Surrogate-model predictions

| Compound | Functional | Remark | Work of separation W$_{sep}$ [J/m²] |
|---|---|---|---|
| Ni(111) on MoC(10−10) (tungsten carbide structure) | surrogate r²SCAN+rVV10 | this method has passed no lab check, and failed one on pairs that react | 4.8 |
| Pm-3m TbHg(100) on I-4 ZnIn2Se4(100) | surrogate r²SCAN+rVV10 | this method failed a lab check: work of separation | 2.5 |